Compound & Symmetry & Case & Theory & Remark & Result \\
\hline
UCr$_{23}$N$_{48}$ & C222 & (2 0 1) surface & ML-r2SCAN & - & IP 4.9 eV \\
HfZrAl2Pt12 & P4/mmm & - & ML-r2SCAN & - & ω$_p$ 3.1 eV \\
HfSc$_2$Fe$_2$Ni$_2$O$_{10}$ & P$\bar{1}$ & - & ML-r2SCAN+U & - & bulk modulus B 183 GPa \\
SnO(001) covered by Ca$_3$BN$_3$(110) & - & - & ML-r2SCAN+rVV10 with HSE06 band edges & - & E$_v$(film) - E$_v$(substrate) 0.1 eV \\
SrRh2O4 & Fd-3m & - & ML-r2SCAN & without LO-TO splitting & maximum zone-center phonon frequency (no LO-TO splitting) 604 cm⁻¹ \\
Tl3TaS4 & I-43m & - & ML-HSEsol & without LO-TO splitting & maximum zone-center phonon frequency (no LO-TO splitting) 436 cm⁻¹ \\
NbHg$_3$ & R$\bar{3}$m & - & ML-r2SCAN+rVV10 & - & predicted energy gap 0.0 eV \\
InP(001) with a NbZn$_3$ overlayer & - & - & ML-r2SCAN with HSE06 band edges & this method failed a lab check & Schottky barrier height for electrons 0.3 eV \\
RuO2 on β-Ga2O3(001) & - & - & ML-r2SCAN & - & specific interfacial energy 1.6 J/m2 \\
Cd$_3$BeTe$_4$ & I$\bar{4}$2m & (1 1 0) surface & ML-r2SCAN+rVV10 & - & surface energy per unit area 0.4 J/m2 \\
C$_2$H$_3$InN$_4$O$_4$ & P2/m & - & ML-r2SCAN+rVV10 & - & predicted energy gap 3.9 eV \\
bcc Ca & - & dilute Sn dopant & ML-r2SCAN & - & heat of solution with respect to the pure elemental solute -1.4 eV \\
β-(In$_x$Ga$_{1-x}$)$_2$O$_3$ (x = 0.125)/β-AlGaO$_3$, coherently strained to ($\bar{2}$01)-oriented β-Al$_{0.25}$In$_{0.25}$Ga$_{1.5}$O$_3$ & - & - & an ML model of a dielectric-dependent hybrid+SOC & this method failed a lab check & E$_v$(first layer) - E$_v$(second layer) 0.2 eV \\
LuRh$_2$(100) on top of MgSiAs$_2$(101) & - & - & ML-r2SCAN+rVV10 with HSE06 band edges & this method failed a lab check & Schottky barrier height for electrons 0.8 eV \\
a-Al$_{32}$Nb$_{18}$Te$_{50}$ & - & - & ML-r2SCAN with HSE06's shift & a learned potential made the glass; this method failed a lab check & predicted optical gap E$_{opt}$ from Tauc extrapolation 1.4 eV \\
Sr$_{12}$Ca$_4$BiP$_3$Te$_{10}$ & R3m & neutral Te vacancy, Te-rich conditions & ML-r2SCAN+rVV10 & - & formation energy 4.6 eV \\
In$_x$Ga$_{1-x}$P (x = 0.375)/CdSe, coherently strained to (001)-oriented InAs & - & - & ML-HSE06+SOC & this method failed a lab check & E$_c$(second layer) - E$_c$(first layer) -0.3 eV \\
Sc$_3$Pt$_4$Ge$_4$ & Immm & - & ML-r2SCAN & - & predicted energy gap 0.0 eV \\
a-Si$_{0.79}$B$_{0.12}$Al$_{0.09}$O$_{0.406}$N$_{0.993}$ & - & - & ML-r2SCAN & a learned potential made the glass & static relative permittivity ε$_r$ 7.3 \\
PtSi on amorphous HfO2 & - & - & ML-r2SCAN & a learned potential made the glass; this method failed a lab check & effective work function 4.2 eV \\
ScSnAs & P4/mmm & (211) surface & ML-r2SCAN & - & vacuum work function 4.2 eV \\
TiZr$_2$O$_6$ & Pbcn & (3 1 0) surface & ML-r2SCAN & - & surface energy per unit area 1.3 J/m2 \\
AlGaN$_2$(000$\bar{1}$) with a Ti$_2$Pd$_3$ overlayer & - & - & ML-r2SCAN & - & specific interfacial energy 0.6 J/m2 \\
BaZn3Se4 & Pmn21 & interstitial Zn & ML-r2SCAN+rVV10 with HSE06 band edges & further charges may be stable & (0/+) CTL above the VBM 1.8 eV \\
amorphous W70Al18Sr12 oxide & - & - & ML-r2SCAN+rVV10 & a learned potential made the glass & density (d) 5.2 g/cm³ \\
RbH(100) grown on ThN(100) & - & - & ML-r2SCAN+rVV10 & this method failed a lab check & work of separation 0.7 J/m2 \\
RbInGa$_2$H$_8$ & P$\bar{3}$ & - & ML-r2SCAN+rVV10 & - & conduction-band effective mass 0.7 m₀ \\
ScCuGa$_2$ & Cmcm & (1 3 0) surface & ML-r2SCAN & - & vacuum work function 4.1 eV \\
CrIn$_2$Bi$_2$SbO$_9$ & P3m1 & - & ML-r2SCAN+U+rVV10 & - & bulk modulus B 136 GPa \\
Sc$_4$CuAl$_3$ & R$\bar{3}$m & - & ML-r2SCAN & - & predicted energy gap 0.0 eV \\
KNaLaNbO$_5$ & P4/nmm & In replacing La & ML-HSE06 & further charges may be stable & (−/0) CTL above the VBM 4.0 eV \\
Rb$_2$La$_3$Zn$_3$Cu$_4$ & P$\bar{3}$m1 & - & ML-r2SCAN & - & shear elastic modulus 8 GPa \\